# Approximate values from a learned model for real and hypothetical materials (not calculations)

Q: What does ML-r2SCAN with HSE06 band edges give for V on Zn's site in ZnBe2Se3 (space group Cc) (remark: further charges may be stable)?
A: The trap level E$_t$ − E$_v$ (+/0) is 1.37 eV.

Q: What does ML-HSE06 give for the point defect $\mathrm{Ti_{Ba}}$ in BaHgSe$_2$ (space group Pmc2$_1$) (remark: further charges may be stable)?
A: The trap level E$_t$ − E$_v$ (+/0) is 1.21 eV.

Task: estimate the ML-HSE06 result for a vanadium-on-carbon substitution in silicon carbide (SiC) (space group P3m1) (remark: further charges may be stable).
Answer: trap level E$_t$ − E$_v$ (+/0) 1.39 eV

Task: estimate the ML-HSE06 result for a vanadium-on-tin substitution in RaSn$_2$O$_3$ (space group C2/c) (remark: further charges may be stable).
Answer: trap level E$_t$ − E$_v$ (+/0) 0.77 eV

Task: estimate the ML-r2SCAN with HSE06 band edges result for the point defect $\mathrm{As_{N}}$ in Sc$_2$AsN$_3$ (space group Cmc2$_1$) (remark: further charges may be stable).
Answer: trap level E$_t$ − E$_v$ (+/0) 0.57 eV

Task: estimate the ML-HSE06 result for Cl on O's site in Li14Mg2O9 (space group P-3) (remark: further charges may be stable).
Answer: trap level E$_t$ − E$_v$ (+/0) 5.85 eV

Q: What does ML-HSE06 give for the point defect $\mathrm{P_{Ge}}$ in MnGeO$_4$ (space group P2/c) (remark: further charges may be stable)?
A: The trap level E$_t$ − E$_v$ (+/0) is 2.47 eV.

Q: What does ML-r2SCAN with HSE06 band edges give for the point defect $\mathrm{Sr_{Ag}}$ in wurtz-kesterite Ag$_2$ZnSiS$_4$ (remark: further charges may be stable)?
A: The trap level E$_t$ − E$_v$ (+/0) is 2.90 eV.

Q: What does ML-r2SCAN with HSE06 band edges give for the point defect $\mathrm{Va_{H}}$ in In(SO$_4$)(OH) (space group C2/c) (remark: further charges may be stable)?
A: The trap level E$_t$ − E$_v$ (+/0) is 1.16 eV.

Task: estimate the ML-r2SCAN with HSE06 band edges result for the point defect $\mathrm{F_{O}}$ in lithium niobite (LiNbO$_2$) (space group R3m) (remark: further charges may be stable).
Answer: trap level E$_t$ − E$_v$ (+/0) 1.30 eV

Q: What does ML-HSE06 give for the point defect $\mathrm{Va_{S}}$ in AgAl$_5$S$_8$ (space group P-4) (remark: further charges may be stable)?
A: The trap level E$_t$ − E$_v$ (+/0) is 0.84 eV.

Task: estimate the ML-HSE06 result for the point defect $\mathrm{N_{O}}$ in praseodymium indate perovskite (remark: further charges may be stable; 4f levels left out).
Answer: trap level E$_t$ − E$_v$ (+/0) 1.44 eV

Task: estimate the ML-r2SCAN with HSE06 band edges result for the point defect $\mathrm{Co_{O}}$ in Sr$_2$CuO$_2$Br (space group R-3m) (remark: further charges may be stable).
Answer: trap level E$_t$ − E$_v$ (+/0) 1.73 eV

Q: What does ML-HSE06 give for the point defect $\mathrm{Va_{Ga}}$ in Y$_3$Lu$_3$Ga$_2$O$_{12}$ (space group Ia-3) (remark: further charges may be stable)?
A: The trap level E$_t$ − E$_v$ (+/0) is 1.42 eV.

Q: What does ML-r2SCAN+rVV10 with HSE06 band edges give for the point defect $\mathrm{P_{Ge}}$ in germanium diselenide (GeSe$_2$) (space group I-42d) (remark: further charges may be stable)?
A: The trap level E$_t$ − E$_v$ (+/0) is 1.51 eV.

Q: What does ML-DD-RSH-CAM give for the point defect $\mathrm{F_{Se}}$ in Bi$_2$Te$_2$Se (space group R-3m) (remark: further charges may be stable)?
A: The trap level E$_t$ − E$_v$ (+/0) is 0.65 eV.

Task: estimate the ML-HSE06 result for the point defect $\mathrm{H_{i}}$ in kesterite-type copper magnesium tin selenide (remark: further charges may be stable).
Answer: trap level E$_t$ − E$_v$ (+/0) 0.94 eV

Task: estimate the ML-HSE06 result for the point defect $\mathrm{Cu_{S}}$ in Li$_2$AlBS$_4$ (space group I-4) (remark: further charges may be stable).
Answer: trap level E$_t$ − E$_v$ (+/0) 2.35 eV

Q: What does ML-HSE06 give for the point defect $\mathrm{Ni_{Zn}}$ in ZnBeSi$_2$N$_4$ (space group I-4) (remark: further charges may be stable)?
A: The trap level E$_t$ − E$_v$ (+/0) is 1.15 eV.

Task: estimate the ML-HSE06 result for the point defect $\mathrm{Sr_{Ag}}$ in AgMg$_2$BiSe$_4$ (space group I-42m) (remark: further charges may be stable).
Answer: trap level E$_t$ − E$_v$ (+/0) 1.75 eV

Task: estimate the ML-DD-RSH-CAM result for the point defect $\mathrm{Si_{Ga}}$ in InGa$_2$Sb$_3$ (space group Cc) (remark: further charges may be stable).
Answer: trap level E$_t$ − E$_v$ (+/0) 0.71 eV

Task: estimate the ML-r2SCAN with HSE06 band edges result for a fluorine-for-oxygen substitution in monoclinic O₄TaTb (space group C2/c, monoclinic) (remark: further charges may be stable; 4f levels left out).
Answer: trap level E$_t$ − E$_v$ (+/0) 4.52 eV

Q: What does ML-r2SCAN with HSE06 band edges give for the point defect $\mathrm{H_{i}}$ in scheelite-type rubidium periodate (remark: further charges may be stable)?
A: The trap level E$_t$ − E$_v$ (+/0) is 2.93 eV.